At the ML-r²SCAN+rVV10 level, lanthanum copper oxysulfide (001)/K2HgO2(001), lattice match 2 shows an interfacial dipole of 2.78 eV.

According to ML-r2SCAN, InBiAuN in P4/mmm, no. 123 has an elastic constant C11 of 152 GPa.

At the ML-r2SCAN level, Ta2WRu in Fm-3m, no. 225 shows an interband contribution to ε2 at 0.75 eV of 41.7.

According to ML-r2SCAN, KIn2CN3 in P2/m (at 300 K) has a heat capacity at constant volume (Cv) of 1.76 MJ/(m³ K).

According to ML-r²SCAN+U, InTaVO6 in C2/c, no. 15 has a ΔE to next VB (same spin) of 0.005 eV.

At the ML-r2SCAN level, ZrCu2Ga2 in I4/mmm shows a solar energy absorption of an opaque layer of 41.2 %.

According to ML-r2SCAN, Pd5GeBi in P4/mmm has a magnetization M of 0.000 μ_B/atom.

At the ML-r2SCAN level, PtAu2O5 in Pmma shows an interband contribution to ε2 at 0.5 eV of 4.9.

At the ML-r²SCAN+rVV10 level, Ca6BiP2 in P-62m, no. 189 shows a N(EF) with SOC of 0.300 per eV per atom.

At the ML-r2SCAN level, Ba3SrZn4F16 in I-4, no. 82 shows an atomisation energy per atom of 4.54 eV/atom.

At the ML-r²SCAN+rVV10 and r²SCAN level, Cd4As2Se6S in P1, no. 1 shows a Fröhlich α (holes) of 1.47.

At the ML-r2SCAN level, PdPtAuSn in F-43m, no. 216 shows a visible light transmittance of a 10 nm film of 43.9 %.

At the ML-r2SCAN level, NiPtAgIn in Pmmm, no. 47 shows an interband contribution to ε2 at 0.5 eV of 58.

According to ML-r²SCAN with spin–orbit coupling, Ba3HfF10 in P3_1, no. 144 has a spin splitting of the conduction band of 1.2 meV.

At the ML-r²SCAN+rVV10 shifted to the HSE06 gap level, GaSiSbS in P3m1, no. 156 shows an ideal solar cell efficiency for a 0.5 μm thick absorber with direct absorption only of 15.8 %.

At the ML-r2SCAN level, Ca2As3 in Pnna, no. 52 shows a small-sphere absorption in water over the 400–700 nm range of 13.0 μm²/μm³.